crystal; symmetry; method; hole polaron coupling constant (Froehlich alpha)
C3Te2O9; P63/m; ML-r²SCAN+rVV10 and r²SCAN; 4.6
Cs2 K1 O2 Tl1; R3m; ML-r²SCAN; 6.4
Cu3MoS3F3; R3; ML-r²SCAN; 1.06
Ca1 Sr3 Te6 Zn2; C2/m; ML-r²SCAN+rVV10 and r²SCAN; 1.47
As1 Ca4 O1 Sb1; I4mm; ML-r²SCAN; 1.29
ordered Mg3Sb1.5P0.5; Ia-3; ML-r²SCAN+rVV10 and r²SCAN; 0.72
F6 K2 Ti1; P6_3mc; ML-r²SCAN; 18.7
triclinic CeP5O14; -; ML-r²SCAN; 15.2
Al8 Ba1 C8 Sr3; I2_12_12_1; ML-r²SCAN; 1.29
Ba3 Hf1 Se5; C2/c; ML-r²SCAN+rVV10 and r²SCAN; 2.83
As1 K14 P15 Si2 Sn7; Pnma; ML-r²SCAN+rVV10 and r²SCAN; 2.64
Cu1 S7 Si1 Tb3; P6_3; ML-r²SCAN; 1.81
Cl7 Nb1 Sr1; P2_1/m; ML-r²SCAN; 6.1
Al1 Cl5 Rb2; Cmcm; ML-r²SCAN; 10.7
Sr4BiAsO; C2/c; ML-r²SCAN+rVV10 and r²SCAN; 1.48
Be2Si2AsSb3; C2; ML-r²SCAN; 0.038
Cu1 Ga1 Se2 Te2 Zn2; P2_1/m; ML-r²SCAN; 0.51
Pd1 S4 V2; P-1; ML-r²SCAN+rVV10 and r²SCAN; 0.305
Al1 La3 Se7 V1; P6_3; ML-r²SCAN+rVV10 and r²SCAN; 2.68
Co1 Na2 O7 V2; C2/m; ML-r²SCAN; 5.3
Rb2 Se1; Fm-3m; ML-r²SCAN+rVV10 and r²SCAN; 8.6
Ag1 O8 Pr1 Se2; P-1; ML-r²SCAN; 9.5
Al1 Bi1 Hf2 Pt2; I-42d; ML-r²SCAN; 0.34
Nb4 O21 Ra7 Ti2; R-3m; ML-r²SCAN; 5.3
Hg2 Mo1 O4; P2/c; ML-r²SCAN; 1.75
F7 Ga1 Sr1 Zn1; P2_1/c; ML-r²SCAN; 22.0
Ba1 Ga1 H1 Si1; P3m1; ML-r²SCAN; 0.286
Ag1 Sc1 Se3 Sr1; P2_1/m; ML-r²SCAN; 1.60
Cu2 Ge1 I4; R-3m; ML-r²SCAN+rVV10 and r²SCAN; 2.83
Ba2SrB6O12; R-3c; ML-r²SCAN; 8.6
Ba3(AsO3)(PO4); P63mc; ML-r²SCAN; 8.5
Ag1 F1 Hg1 S1; P4/nmm; ML-r²SCAN; 3.4